formula & space group & method & mean imaginary part of the interband dielectric function from 800 to 2500 nm \\
\hline
Sr3AsGaSi2 & P2 & ML-r²SCAN & 8.5 \\
IrPtGa4 & P4/mmm & ML-r²SCAN & 28.2 \\
intermetallic NiCr$_{5}$ & Cmmm & ML-r²SCAN & 26.8 \\
Ca2Ru4InSn3 & P-4m2 & ML-r²SCAN & 38.8 \\
Ba$_{3}$La$_{6}$Mg$_{4}$Sc$_{6}$Rh$_{5}$ & P3 & ML-r²SCAN & 41.8 \\
intermetallic Ca$_{3}$Ag$_{2}$Al$_{4}$ & C2/m & ML-r²SCAN & 34.4 \\
Ca2Mg3Ga4 & Cmce & ML-r²SCAN & 53.1 \\
intermetallic Y$_{3}$Al & Pm$\bar{3}$m & ML-r²SCAN & 34.1 \\
La4BiPTe2 & P2/m & ML-r2SCAN+rVV10 & 5.7 \\
aluminum gallium cobalt germanide Al$_{5}$Ga$_{6}$Co$_{10}$Ge$_{4}$ & I4/mmm & ML-r²SCAN & 29.9 \\
rhodium aluminum silicide Rh$_{3}$AlSi$_{2}$ & P$\bar{3}$m1 & ML-r²SCAN & 17.7 \\
intermetallic Sc$_{2}$CoAg & P2$_{1}$/m & ML-r²SCAN & 36.0 \\
ScAl2Co & C2 & ML-r²SCAN & 35.1 \\
intermetallic CaAgBaSn & F$\bar{4}$3m & ML-r²SCAN & 12.3 \\
scandium vanadium copper carbide Sc$_{2}$V$_{8}$Cu$_{10}$C$_{15}$ & P$\bar{3}$1c & ML-r²SCAN & 33.8 \\
intermetallic Sr$_{2}$Ag$_{4}$Zn$_{3}$Au & P$\bar{4}$m2 & ML-r²SCAN & 39.3 \\
scandium manganese boride ScMnB$_{4}$ & P6$_{3}$mc & ML-r²SCAN & 27.8 \\
intermetallic SrPt$_{3}$Pd$_{2}$ & P6/mmm & ML-r²SCAN & 39.8 \\
intermetallic Sc$_{5}$Au & C2/m & ML-r²SCAN & 31.6 \\
Sc$_{3}$NbV$_{12}$Si$_{2}$Pt$_{6}$ & P$\bar{6}$2m & ML-r²SCAN & 46.8 \\
intermetallic ScHfY$_{3}$ & C2/m & ML-r²SCAN & 34.8 \\
intermetallic Ir$_{3}$Mn$_{4}$ & I4/mmm & ML-r²SCAN & 37.9 \\
intermetallic Sc$_{3}$RhGa$_{3}$ & C2/m & ML-r²SCAN & 36.9 \\
intermetallic YMg$_{3}$ZrCo$_{6}$ & P6$_{3}$mc & ML-r²SCAN & 46.4 \\
niobium chromium germanide Nb$_{2}$CrGe$_{2}$ & P$\bar{3}$m1 & ML-r²SCAN & 35.5 \\
intermetallic Ti$_{4}$NiFr & P4/mmm & ML-r²SCAN & 37.3 \\
intermetallic MgGa$_{6}$In$_{2}$ & C2/m & ML-r²SCAN & 92.1 \\
Y$_{4}$As$_{2}$PS & P2/m & ML-r2SCAN+rVV10 & 0.1 \\
MnIrRh & P21/m & ML-r²SCAN & 70.9 \\
intermetallic InTi$_{3}$Mo$_{4}$ & P4/mmm & ML-r²SCAN & 49.1 \\
intermetallic Ta$_{5}$Pb$_{4}$Ru & P4/mmm & ML-r²SCAN & 38.9 \\
Y3Hf8TiN6 & R-3 & ML-r²SCAN & 30.5 \\